Machine-learning estimates, not calculations

formula	functional	remark	ideal work of separation [J m-2]
Li<sub>2</sub>AgSb(110)/KO(010) stack	estimated r2SCAN+rVV10	-	0.6
NiSb<sub>2</sub>(101)/V<sub>3</sub>B<sub>4</sub>(110) stack	estimated r2SCAN+rVV10	-	2.1
Im-3m Ta(110) on Pbam Bi2Al4O9(010)	estimated r2SCAN+rVV10	this method failed a lab check: work of separation	2
Pm-3m PrHg(110) on C2/m TiO(20-1)	estimated r2SCAN+rVV10	-	1.8